ML-r²SCAN gives Ac2Ga2Te [R-3m, rhombohedral] a spectral reflectance R(λ) at 633 nm of 43.8 %.
ML-r²SCAN predicts that Hf6La2Sc [P6/mmm, hexagonal] has a spectral reflectance R(λ) at 633 nm of 57.7 %.
ML-r²SCAN gives InS2Te3Y6 [C2/m, monoclinic] a spectral reflectance R(λ) at 633 nm of 40.0 %.
ML-r²SCAN gives Co2Ga6In [Immm, orthorhombic] a spectral reflectance R(λ) at 633 nm of 55.7 %.
ML-r²SCAN predicts that MgPd2Pu2 [P4/mbm, tetragonal] has a spectral reflectance R(λ) at 633 nm of 56.1 %.
ML-r²SCAN predicts that BaIr2Ga2 [I4/mmm] has a spectral reflectance R(λ) at 633 nm of 52.2 %.
ML-r²SCAN gives AsMo5ReTe7 [P1, triclinic] a spectral reflectance R(λ) at 633 nm of 41.9 %.
ML-r²SCAN gives AlCuPt5 [R-3m, rhombohedral] a spectral reflectance R(λ) at 633 nm of 67.6 %.